Estimates, from a fitted model

Columns: ML-estimated low-frequency dielectric constant; ML-estimated bulk modulus K [GPa]; ML-estimated Debye temperature [K]; ML-estimated volume per atom [Å³/atom]
Ca2EuNbO6 is 27 138 467 13.20
Na2CuO2 is 9 64 408 12.76
Zn0.8Mn0.2Te is 11 45.4 206 28.6
BTeCO5 is 8 34.1 345 12.77
Gd6BaSi7O24 is 11 122 440 12.98
CuCdKPS5 is 9 35.4 244 23.0
NiCuF4 is 5.1 92 409 11.14
CoYbLa2O6 is 25 155 384 12.83
Pr2CaO4 is 26 112 398 15.27
KP3 is 9 14.5 234 26.6
InH3 is 11 16.4 230 14.14
Ag3Al7K9Nd3O21 is 10 74 370 16.05
TiMgSb2O8 is 18 179 614 11.06
CrOF is 9 126 559 10.75
KHgCl3 is 11 20.9 156 28.2
NaBrO2 is 6.2 24.9 236 16.29
PtHf3S8 is 17 43.2 227 21.1
Ba0.95Sr0.05F2 is 7.4 57 284 19.64
Sr5Sb3.79Nb0.21O15 is 18 138 454 13.30
Ga4Fe3ErO12 is 21 210 557 10.35
CuGa0.52Cr0.48O2 is 10 167 464 11.07
Sm2Mn3O6 is 20 134 418 12.88
AgTa0.49Nb0.51O3 is 410 154 364 12.18
GaSe0.94O0.06 (P-6m2) is 10 32.5 211 23.8